These calculated values have been blurred a little, so none is exact

## argutite (germanium oxide), pair made of a vacant O site and Al substituting for Ge
approximate HSE06 results
binding energy (positive if they attract) (Fermi level at mid-gap): 0.72 eV

## m-zirconium oxide, pair made of a vacant O site and Ta substituting for Zr
approximate HSE06 results
binding energy (positive if they attract) (Ta_Zr(0) + v_O(-1) + 2 e⁻ → Ta_Zr–v_O(-3)): 0.38 eV